ML-HSE06 gives a (1-10) slab of Y3CuO6 (P-1, #2) (from the bulk band edges) an ionisation energy of 7.02 eV.